Approximate values from a learned model for materials that may not exist (not calculations).

Within ML-DFT-r2SCAN, In₂BaSb₂O₇ (R32, rhombohedral) is found to have an electron effective mass of 0.97 electron masses. Within ML-r²SCAN+U, NiBeGeO₄ (Cmcm, orthorhombic) is found to have an electron effective mass of 0.41 electron masses. Within ML-r²SCAN+rVV10, SnBa₂Te₂S₂ (P2₁/m, monoclinic) is found to have an electron effective mass of 0.43 electron masses. Within ML-r²SCAN+rVV10, Tl2Pt5S6 (P21/c) is found to have an electron effective mass of 0.85 electron masses. YRbP₄O₁₂ (C2/c, monoclinic) was studied in ML-DFT-r2SCAN, where its electron effective mass equals 0.54 electron masses. CoAl₃LiNa₁₁H₂₄ (P3̄m1, trigonal) was studied in ML-DFT-r2SCAN, where its electron effective mass equals 0.83 electron masses. Ta₂Hf₃Cs₂O₁₂ (Pnma, orthorhombic) was studied in ML-DFT-r2SCAN, where its electron effective mass equals 1.24 electron masses. Cs₃S₂H (P2₁/c, monoclinic) was studied in ML-r²SCAN+rVV10, where its electron effective mass equals 0.45 electron masses. Within ML-DFT-r2SCAN, Ni₃NaKO₄ (Cm, monoclinic) is found to have an electron effective mass of 5.4 electron masses. Ti₃Mn₅Ni₇SrO₂₂ (P1, triclinic) was studied in ML-r²SCAN+U, where its electron effective mass equals 3.5 electron masses. Within ML-HSE06 with spin-orbit coupling where it matters, over all directions, Sr₃OS₂ (P3̄m1, trigonal) is found to have an electron effective mass of 0.47 electron masses. Within ML-r²SCAN+rVV10, C14H12N2O3 (P-1) is found to have an electron effective mass of 7.1 electron masses. C₁₁H₁₀Br₂O₅S (P1̄, triclinic) was studied in ML-r²SCAN+rVV10, where its electron effective mass equals 6.4 electron masses. Within ML-r²SCAN+rVV10, C17H14O3 (Cmc21) is found to have an electron effective mass of 6.3 electron masses. CuCd5O6 (C2/m) was studied in ML-HSE06 with spin-orbit coupling where it matters, over all directions, where its electron effective mass equals 0.31 electron masses. C₁₄H₁₀Li₂O₆ (P2₁/c, monoclinic) was studied in ML-r²SCAN+rVV10, where its electron effective mass equals 5.1 electron masses.